Estimated by a model fitted to DFT

Crystal	Functional	Remark	Work of separation [J/m²]
L12 NbRh₃(111)/D03 Fe₃Si(100) interface	surrogate r²SCAN+rVV10	-	4.46
tetragonal Mo₂B(211)/orthorhombic HfSi(110) interface	surrogate r²SCAN+rVV10	-	3.58
cubic PtSn₂(111)/cubic ScSe(100) interface	surrogate r²SCAN+rVV10	-	1.17
P3121 BeF2(10-11) on Ibam Ba2ZnAs2(010)	surrogate r²SCAN+rVV10	-	0.73
P4/mmm CoPt(001) on Pnnm FeAs2(001)	surrogate r²SCAN+rVV10	this method failed a lab check: work of separation	3.46
perovskite KMgH₃(110)/rhombohedral NaTlO₂(101̄4) interface	surrogate r²SCAN+rVV10	-	0.79
P42/mnm MnF2(100) on P41212 SiO2(001)	surrogate r²SCAN+rVV10	-	1.55
Fm-3m Au(100) on I41/amd YPO4(110)	surrogate r²SCAN+rVV10	this method failed a lab check: work of separation	0.6
Td-WTe₂(001)/monoclinic HgCdO₂(100) interface	surrogate r²SCAN+rVV10	this method failed a lab check: work of separation	0.42
rhombohedral LiPb(101̄1)/orthorhombic InI(010) interface	surrogate r²SCAN+rVV10	this method failed a lab check: work of separation	0.51
Fm-3m NbC(100) on P3121 IrGe4(10-11)	surrogate r²SCAN+rVV10	-	1.77
L12 NbIr₃(100)/hexagonal Hf(0001) interface	surrogate r²SCAN+rVV10	-	6.58
cubic GaP(111)A/cubic ZnS(111)A interface	surrogate r²SCAN+rVV10	-	1.1
hexagonal BaAg₅(101̄0)/chalcopyrite MgGeAs₂(001) interface	surrogate r²SCAN+rVV10	this method failed a lab check: work of separation	1.62
tetragonal VNi₃(101)/hexagonal PtSn(101̄0) interface	surrogate r²SCAN+rVV10	-	3.38
ε-GaSe(0001)/cubic Rb₂O(111) interface	surrogate r²SCAN+rVV10	-	0.3
Si-terminated La₂SiO₅(010) with a Cu₃Au(111) overlayer	surrogate r²SCAN+rVV10	this method failed a lab check: a work of adhesion's change between two substrates	0.84
P63/mmc Mg(0001) on I4/mcm Pt3Ge(101)	surrogate r²SCAN+rVV10	-	3.06
hexagonal Ti₂GaC(0001)/cubic Nb₃Sn(110) interface	surrogate r²SCAN+rVV10	-	3.94
fcc Au(111)/rhombohedral Ba₂NF(0001) interface	surrogate r²SCAN+rVV10	this method failed a lab check: work of separation	0.89
monoclinic TaON(100)/orthorhombic Sr₂Ge(100) interface	surrogate r²SCAN+rVV10	-	1.46
hexagonal ZnO(112̄0)/cubic ZnSe(110) interface	surrogate r²SCAN+rVV10	-	0.8
Fd-3m YPt2(111) on Pn-3m SiC2N4(111)	surrogate r²SCAN+rVV10	this method failed a lab check: work of separation	1.91
cubic Pd₃Sn(110)/orthorhombic PbZrO₃(001) interface	surrogate r²SCAN+rVV10	this method failed a lab check: work of separation	1.51
hexagonal Hf(0001)/trigonal Ge₂As₂Te₅(0001) interface	surrogate r²SCAN+rVV10	this method failed a lab check: work of separation	2.09
rock-salt InTe(111)/TiSi₂(111) (Fddd) interface	surrogate r²SCAN+rVV10	-	1.15
P4mm BaTiO3(100) on R-3m CdCN2(01-12)	surrogate r²SCAN+rVV10	-	0.67
monoclinic InTaO₄(110)/cubic K₂Se(110) interface	surrogate r²SCAN+rVV10	-	1.42
C2/m TaTe2(20-1) on R-3m Ge4As2Te7(0001)	surrogate r²SCAN+rVV10	this method failed a lab check: work of separation	0.3
tetragonal RuIn₃(001)/tetragonal Cu₂CdSiTe₄(110) interface	surrogate r²SCAN+rVV10	-	1.22
hexagonal TaB₂(101̄2)/tetragonal Cu₂CdSiTe₄(001) interface	surrogate r²SCAN+rVV10	this method failed a lab check: work of separation	1.99
orthorhombic PtGe₂(110)/rhombohedral Sr₃P₂O₈(011̄2) interface	surrogate r²SCAN+rVV10	this method failed a lab check: work of separation	0.63